A fitted model's guesses for materials that may not exist (not calculations).

## AgZn on a c-BN(110) substrate
ML-r2SCAN results
interface energy: 3.60 J/m²

## indium aluminum nitride In2AlN3 (Pnma, No. 62)
ML-G0W0 with spin-orbit coupling results
estimated band gap: 1.95 eV

## gallium indium arsenide GaInAs (Imm2, No. 44), (110) face
an ML model of the study of adsorption in HSE06 (starting from r²SCAN's structures) results
adsorption energy of O by HSE06: 0.68 eV

## La3Mg2Ni4 intermetallic (C2/m, No. 12)
ML-r2SCAN results
energy of formation: -0.19 eV per atom

## amorphous Se47Sn32Ga21 oxide
ML-r²SCAN+rVV10 results
remark: a learned potential made the glass
formation energy: -1.49 eV/atom

## Tl3AsO3 (R3m, No. 160)
ML-r2SCAN results
mean electron mass: 0.46 electron masses

## Sn11ZrO24 (Pmmm)
ML-r2SCAN results
bulk modulus: 210 GPa

## In0.0625Ga0.9375As/AlP on GaAs(110)
ML-HSE06 + SOC results
remark: this method failed a lab check
hole barrier from the first layer into the second: 0.98 eV

## PtTe2–ML ZrSe2 interface
ML-r²SCAN+rVV10 results
unrelaxed work of separation: 0.28 J/m²

## lanthanum zinc cadmium oxide La2Zn3Cd6O12 (C2/m, No. 12)
ML-r2SCAN results
remark: without LO-TO splitting
top optical phonon: 569 cm⁻¹

## Fm-3m HoAs(100) on P21/c BaO2H2(001)
ML-r²SCAN+rVV10 with HSE06 band edges results
remark: this method failed a lab check; 4f levels left out
electron barrier: 2.23 eV

## radium uranium oxide Ra2U2O7 (Cmcm, No. 63)
ML-r²SCAN+U results
hole mass: 29.8 m_e

## cesium lead zinc sulfide Cs2PbZn2S4 (C2/m, No. 12)
ML-r²SCAN+rVV10 results
mean electron mass: 0.50 electron masses

## Cu8Ga intermetallic (I4/mmm, No. 139), (411) face
ML-r2SCAN results
work function: 4.63 eV

## ordered Hf0.25Ti0.75O2 (P6_3mc, No. 186)
ML-r²SCAN+U results
energy of formation: -3.36 eV per atom

## FeSbSe (P2_1/c, No. 14), fluorine dopant on a selenium site (FSe)
ML-r²SCAN with HSE06 band edges results
remark: further charges may be stable
transition level above valence band (0/-1): 0.94 eV

## SePt3 (R-3m)
ML-r2SCAN results
bulk modulus: 151 GPa

## Mg3Ir4Al intermetallic (P4/mmm, No. 123)
ML-r2SCAN results
estimated band gap: 0.00 eV

## yttrium bismuth indium sulfide Y2BiInS6 (P2_12_12_1, No. 19), (111) face, from the bulk band edges
ML-r2SCAN results
ionization potential: 6.18 eV

## yttrium tungsten ruthenium boride Y2WRu5B2 (P6_3/mcm, No. 193), neutral tungsten vacancy defect (VW), W-rich
ML-r2SCAN results
defect formation energy: 2.67 eV

## gadolinium yttrium iron oxide Gd2YFeO (P4/mmm, No. 123)
ML-r2SCAN results
estimated band gap: 0.00 eV

## CaTiO3–CaSnO3 heterointerface on K0.5Ag0.5TaO3(001)
an ML model of a dielectric-dependent hybrid + SOC results
remark: this method failed a lab check
hole barrier from the first layer into the second: 0.93 eV

## LaAl8Cr2Rh2 intermetallic (P3m1, No. 156)
ML-PBEsol results
shear modulus: 70 GPa

## amorphous SiO2/HfO2 with an oxide layer of 50% Sn and 50% Zr
ML-r2SCAN results
remark: a learned potential made the glass; this method failed a lab check; the HfO2 is largely crystalline
threshold shift: -0.101 V